Estimates, from a fitted model

ML-estimated band gap [electronvolts]
Zn0.01Mn0.99Se is 3.24
Rb3TeBrO4 is 3.93
SrGa2SiS6 is 3.64
CsSr0.98Tm0.02Cl0.4Br2.6 is 6.44
Sc0.8Al1.2O3 is 6.20
NaGaSe2 is 2.93
triclinic Fe3MoC6N6 (P-1) is 2.43
La1.8Nd0.2O3 is 5.26
ordered Mg0.2Cd0.4Hg0.4Se is 1.18
Zr0.04Ga0.96S3 is 2.51
Ag2MnSn2Se6 is 1.01
CuC0.99O0.99N0.99I0.01 is 3.99
CsPbBrCl2 is 2.70
FeBiS2Cl is 1.04
CrH4Br2O4 is 2.41
KZn4(BiO3)3 is 2.68
La2MoS5 is 1.07
Ba3Al0.98Fe0.02Te4Cl is 2.21
Gd2ZrNiO6 is 3.54